Neural-network predictions

MgCu2GeTe2S2 (C2) by ML-B3LYP => estimated band gap 1.5 eV
ordered Hf2Si0.4Ge0.6 (P63/mmc) by ML-r²SCAN => formation energy -0.7 eV atom⁻¹
BeO (F-43m), O migration by the vacancy mechanism, charge: -2, path: the easiest by ML-r2SCAN on a learned potential's paths => migration energy ΔEm 2.7 eV
Tl6TaVS8 (thallium tantalum vanadium sulfide) (P-43m) by ML-HSE => estimated band gap 2.6 eV
32.5In2O3–29.1SiO2–22.5SnO2–15.9WO3 glass (mol%) by ML-r2SCAN with HSE06's shift (remark: a learned potential made the glass; this method failed a lab check) => estimated Eg (Tauc) 3.5 eV
Cr4GaCS2 (I4/mmm) by ML-r²SCAN => resistivity ρ at 300 K 76 μΩ·cm
GaMo on amorphous HfO2 by ML-r²SCAN (remark: a learned potential made the glass) => work of separation with slabs frozen at the interface geometry 1.0 J m⁻²
ordered Cs0.5K0.5N3 (I422) by ML-r²SCAN => effective mass (holes) 5 m₀
Pt2Cu (P-3m1), (10-12) surface by ML-r²SCAN => electron work function 5.4 eV
R-3c Ga2O3(0001) on P213 FeSi(100), fit 3 by ML-r2SCAN+rVV10 with HSE06 band edges => valence band offset (Ga2O3 relative to FeSi) -2.9 eV
PbHfO3/Y0.5Bi0.5ScO3 on NdScO3(001) by an ML model of a dielectric-dependent hybrid with spin–orbit coupling (remark: this method failed a lab check) => valence band offset (PbHfO3 relative to Y0.5Bi0.5ScO3) 0.0 eV
interface of SrZrxTi1−xO3 (x = 0.25) with BaxPb1−xTiO3 (x = 0.5) grown on LaScO3(001) by an ML model of a dielectric-dependent hybrid with spin–orbit coupling (remark: this method failed a lab check) => conduction band offset (Ba0.5Pb0.5TiO3 relative to SrZr0.25Ti0.75O3) -0.3 eV
NaTaO3/Sr0.5Pb0.5Zr0.5Ti0.5O3 on SrSnO3(001) by an ML model of a dielectric-dependent hybrid with spin–orbit coupling (remark: this method failed a lab check) => conduction band offset (Sr0.5Pb0.5Zr0.5Ti0.5O3 relative to NaTaO3) 0.3 eV
CuAuSnTe (copper gold tin telluride) (R-3m) by ML-r²SCAN => estimated band gap 0.0 eV
interface of β-Al0.25In0.25Ga1.5O3 with β-Al0.75In0.5Ga0.75O3 grown on β-Al0.5Ga1.5O3(010) by an ML model of a dielectric-dependent hybrid with spin–orbit coupling (remark: this method failed a lab check) => conduction band offset (β-Al0.75In0.5Ga0.75O3 relative to β-Al0.25In0.25Ga1.5O3) -0.1 eV
22Al2O3–40.2HfO2–37.8ZrO2 glass (mol%) by ML-r2SCAN+rVV10 (remark: a learned potential made the glass) => Young's modulus 147 GPa
CdCs3Si9P10 (Pca21), at 300 K by ML-r2SCAN+rVV10 => kL (no isotope scattering) 1.5 W/mK
HfOs on a GaAs(110) substrate by ML-r²SCAN => interface energy E_int 1.0 J m⁻²
Lu2Sn2Te5 (lutetium tin telluride) (P-3m1), neutral Te vacancy (VTe), Te-rich by ML-HSE06+D3 => E_f 2.6 eV
ordered In0.5Al0.5Te (I-42d), neutral Al vacancy (VAl), Al-rich by ML-r2SCAN+rVV10 => E_f 1.8 eV
Ir(111) on BaO(001) (rock salt structure) by ML-r2SCAN+rVV10 (remark: this method failed a lab check) => reversible work per unit area to separate the interface into two free surfaces 1.0 J m⁻²
anti-CdI2-type Ta2C(01−12) covered by Pt(111) by ML-r2SCAN+rVV10 (remark: this method failed a lab check) => reversible work per unit area to separate the interface into two free surfaces 4.9 J m⁻²
AgFe on a-SiO2 by ML-r²SCAN (remark: a learned potential made the glass; this method failed a lab check) => effective work function 3.9 eV
ZrRh5P3 (zirconium rhodium phosphide) (P21/m), Rh–Zr antisite pair, charge: 0 by ML-r²SCAN => energy cost of swapping two nearby atoms 2.7 eV